Rough figures, taken from calculations and perturbed at random

* HfO2 (space group Pca21), interstitial H atom immediately neighbouring the La_Hf substitutional defect: approximate HSE06 (remark: the host may rearrange around La_Hf–H_i(+2)) E(+2/+1) − E_VBM -0.4 eV